Approximate values: calculated results with some random noise added.

[approximate r²SCAN with HSE06 band edges] The hole barrier for CdSe(0001) with a HfC overlayer (remark: this method failed a lab check: a barrier's change between two contacts on one III–V crystal; this method failed a lab check: a barrier's change between two nitrides or other such compounds on Si or Ge) is about 1.4 eV.
The unrelaxed work of separation for the interface between crystalline Ta₃Ni and ZrO₂ (remark: a learned potential made the glass), according to approximate r2SCAN, is 3.61 J/m².
Within the approximate r²SCAN+rVV10 approximation, the work of separation for cubic BP(110) on cubic YPtSb(110) takes the value 1.72 J/m².
For the upper bound on the migration barrier (in all three dimensions) for interstitial zinc (Znᵢ) diffusion in rutile GeO₂ (charge state +2), the approximate r2SCAN value is about 2.2 eV.
The approximate HSE06 number for the migration barrier (in all three dimensions) of interstitial nickel (Niᵢ) diffusion in rhombohedral AlLaO₃ (charge state +1, unpaired electrons: 1) is 1.72 eV.
For diffusion of the Sb_Ge-V_Ge complex in Ge (charge state -2, unpaired electrons: 1) (remark: At the lowest form or the saddle a carrier is only weakly bound, and spreads over much of the supercell; The program warned of excitonic_instability at the lowest form or on the highest hop, so an electronic state may not be the lowest), approximate HSE06 gives the migration barrier (in all three dimensions) as 0.7 eV.
If approximate HSE06 is used for interstitial Na at the GaAs/Ge(110) interface (areal density 1.46 × 10¹⁴ cm⁻²), the resulting segregation energy (from the interior of Ge) is about -0.19 eV.
Approximate HSE06 binding energy (positive if they attract) (between neutral defects) for B on Ge's site next to P on Ge's site in diamond-cubic Ge (Fd-3m): about 0.7 eV.
For the carbon–yttrium complex (C_O–Y_Hf) in baddeleyite-type HfO₂, the binding energy (positive if they attract) (between neutral defects) at the approximate HSE06 level of theory is about 2.90 eV.
